# Machine-learning estimates for materials that may not exist (not simulated directly)

- amorphous Zr0.85Ti0.15O1.85N0.1: ML-r²SCAN+rVV10 (remark: a learned potential made the glass) formation energy -3.5 eV/atom
- amorphous As54Ga16Se30: ML-r²SCAN+rVV10 (remark: a learned potential made the glass) formation energy -0.1 eV/atom
- amorphous SiO2–P2O5–Y2O3 (83.7 mol% SiO2, 10.5 mol% P2O5, 5.8 mol% Y2O3): ML-r²SCAN+rVV10 (remark: a learned potential made the glass) formation energy -2.9 eV/atom
- amorphous Bi2O3–WO3 (52.7 mol% Bi2O3, 47.3 mol% WO3): ML-r²SCAN+rVV10 (remark: a learned potential made the glass) formation energy -1.8 eV/atom
- amorphous Fe74Zr21Co5: ML-DFT-r2SCAN (remark: a learned potential made the glass) formation energy 0.1 eV/atom
- amorphous Ge15Se74Te11: ML-r²SCAN+rVV10 (remark: a learned potential made the glass) formation energy 0.0 eV/atom
- amorphous Si0.92B0.08ON0.64: ML-r²SCAN+rVV10 (remark: a learned potential made the glass) formation energy -2.1 eV/atom
- amorphous Se48Ge29Te21Ag2: ML-r²SCAN+rVV10 (remark: a learned potential made the glass) formation energy -0.1 eV/atom
- amorphous TiO2–La2O3–Al2O3–SrO (41.3 mol% TiO2, 16.7 mol% La2O3, 16.7 mol% Al2O3, 25.3 mol% SrO): ML-r²SCAN+rVV10 (remark: a learned potential made the glass) formation energy -3.4 eV/atom
- amorphous Te46Hf31Ta23 oxide: ML-r²SCAN+rVV10 (remark: a learned potential made the glass) formation energy -2.4 eV/atom
- amorphous P2O5–SiO2–ZrO2 (38.9 mol% P2O5, 33.3 mol% SiO2, 27.8 mol% ZrO2): ML-r²SCAN+rVV10 (remark: a learned potential made the glass) formation energy -2.7 eV/atom
- amorphous In2O3-ZnO-SnO2 (21.7 mol% ZnO and 11.7 mol% SnO2, balance In2O3): ML-r²SCAN+rVV10 (remark: a learned potential made the glass) formation energy -1.7 eV/atom
- amorphous Ta41Sc35Hf24 oxide: ML-r²SCAN+rVV10 (remark: a learned potential made the glass) formation energy -3.5 eV/atom
- amorphous Si87O13 (2.358 g/cc): ML-r²SCAN+rVV10 (remark: a learned potential made the glass) formation energy -0.3 eV/atom
- amorphous SnO2–Al2O3–B2O3–TiO2 (55.6 mol% SnO2, 12.3 mol% Al2O3, 11.1 mol% B2O3, 21 mol% TiO2): ML-r²SCAN+rVV10 (remark: a learned potential made the glass) formation energy -2.4 eV/atom
- amorphous Hf76P13Ti8Si3: ML-DFT-r2SCAN (remark: a learned potential made the glass) formation energy -0.3 eV/atom
- amorphous Te40Sb35Si14Ga11: ML-r²SCAN+rVV10 (remark: a learned potential made the glass) formation energy 0.0 eV/atom
- amorphous Si0.84Hf0.16O0.74N0.84: ML-r²SCAN+rVV10 (remark: a learned potential made the glass) formation energy -2.0 eV/atom
- amorphous Fe72B16Si12: ML-DFT-r2SCAN (remark: a learned potential made the glass) formation energy 0.0 eV/atom
- amorphous P51Ti25Al24: ML-DFT-r2SCAN (remark: a learned potential made the glass) formation energy -0.6 eV/atom
- amorphous Sc90Ca10 oxide: ML-r²SCAN+rVV10 (remark: a learned potential made the glass) formation energy -3.7 eV/atom
- amorphous Ga2O3-La2O3-Al2O3 (molar ratio 50:47:3): ML-r²SCAN+rVV10 (remark: a learned potential made the glass) formation energy -2.9 eV/atom
- amorphous Si62Zr38 oxynitride with 39% N: ML-r²SCAN+rVV10 (remark: a learned potential made the glass) formation energy -2.4 eV/atom
- amorphous TeO2–BaO (54 mol% TeO2, 46 mol% BaO): ML-r²SCAN+rVV10 (remark: a learned potential made the glass) formation energy -2.0 eV/atom
- amorphous Sb51B42Ti7 oxide: ML-r²SCAN+rVV10 (remark: a learned potential made the glass) formation energy -1.9 eV/atom
- amorphous Al0.5Hf0.5O1.45N0.2: ML-r²SCAN+rVV10 (remark: a learned potential made the glass) formation energy -3.2 eV/atom
- amorphous Ta2O5–ZrO2–HfO2 (50.4 mol% Ta2O5, 25.6 mol% ZrO2, 24.1 mol% HfO2): ML-r²SCAN+rVV10 (remark: a learned potential made the glass) formation energy -3.2 eV/atom
- amorphous Ga49La29Hf12In10 oxide: ML-r²SCAN+rVV10 (remark: a learned potential made the glass) formation energy -2.8 eV/atom
- amorphous Bi2O3–BaO–ZrO2 (36.1 mol% Bi2O3, 46.3 mol% BaO, 17.7 mol% ZrO2): ML-r²SCAN+rVV10 (remark: a learned potential made the glass) formation energy -2.2 eV/atom
- amorphous Fe51Ge49 oxynitride with 50% N: ML-r²SCAN+rVV10 (remark: a learned potential made the glass) formation energy -1.0 eV/atom
- amorphous SnO2–GeO2–WO3 (73 mol% SnO2, 20 mol% GeO2, 7 mol% WO3): ML-r²SCAN+rVV10 (remark: a learned potential made the glass) formation energy -1.7 eV/atom
- amorphous Zn62Ge32In6 oxide: ML-r²SCAN+rVV10 (remark: a learned potential made the glass) formation energy -1.7 eV/atom